Estimates, from a fitted model

For each compound: ML-estimated mean atomic volume [Å³ per atom]; ML-estimated bulk modulus [GPa]; ML-estimated indentation hardness [HV]; ML-estimated fusion temperature [kelvins]; ML-estimated thermal conductivity [W/(cm K)]
Ce$_{2}$Pd$_{9}$Si$_{3}$ = 16.76, 140, 562, 1566, 0.126
Y2MnO4 = 13.93, 140, 707, 2156, 0.0470
CuO2I = 17.39, 40, 341, 895, 0.0279
LiGe$_{5}$ = 20.4, 58, 439, 740, 0.136
TmNb = 23.1, 90, 134, 1813, 0.226
Ba7In2S6F8 = 22.4, 54, 273, 1513, 0.0132
Rb$_{2}$InSb$_{2}$ = 40.6, 17, 133, 883, 0.0087
Rb$_{3}$Cl$_{5}$Ni = 30.0, 15, 85, 813, 0.0092
Ca0.28SiZn0.72N2 = 11.09, 180, 1514, 1883, 0.053
AgInGeTe$_{4}$ = 31.6, 28, 192, 859, 0.0087
SbF5 = 15.06, 14, 148, 374, 0.0257
SmFe0.2Si0.8AsO0.85F0.15 = 18.23, 90, 668, 1645, 0.0198
Ca3Cu3Sb4O16 = 12.17, 120, 767, 1595, 0.0433
PrN5BrO11 (P21/c) = 15.12, 20, 146, 554, 0.0141
Rb$_{2}$CrH$_{12}$Se$_{2}$O$_{14}$ = 11.69, 23, 146, 658, 0.0110
O$_{5}$SrYb$_{2}$Zn = 12.85, 130, 855, 2111, 0.0281
TeHg$_{2}$H$_{6}$C$_{4}$Cl$_{4}$ = 17.08, 11, 93, 420, 0.0082
orthorhombic VAs$_{2}$H$_{2}$CO$_{8}$ (Pna2$_{1}$) = 12.16, 26, 262, 677, 0.0155
ZnH$_{5}$C$_{5}$O$_{6}$ = 9.94, 21, 244, 548, 0.0216
tetragonal Y$_{2}$Mg$_{2}$SiO$_{7}$ (P-42$_{1}$m) = 11.62, 150, 1091, 2058, 0.0324
monoclinic K$_{3}$YbSe$_{3}$O$_{12}$ (Cc) = 16.46, 33, 241, 981, 0.0153
EuZn2CoAgSe5 = 22.8, 54, 216, 1237, 0.0093
Ni$_{2}$K$_{2}$O$_{3}$ = 16.93, 46, 349, 1327, 0.0392
Ca$_{2}$As$_{3}$Pb$_{3}$BrO$_{12}$ = 15.53, 62, 287, 1303, 0.0118
K$_{3}$BBr$_{6}$ = 32.5, 13, 55, 622, 0.00485
Ca$_{0.5}$La$_{0.5}$Ni$_{3}$ = 15.38, 110, 508, 1418, 0.186
Ni$_{4}$IrAu$_{6}$F$_{30}$ = 13.75, 23, 289, 665, 0.0178
orthorhombic Li$_{3}$Ge$_{4}$F (Pmmn) = 16.62, 48, 318, 807, 0.104
rhombohedral RbSiS$_{2}$ (R-3m) = 28.0, 19, 152, 941, 0.0147
Li$_{3}$LaCuPb$_{2}$Se$_{2}$ = 21.4, 47, 231, 1206, 0.110
Ba4AgAuO8 = 17.01, 90, 529, 1492, 0.0154
EuCuSn = 24.1, 50, 291, 1284, 0.0387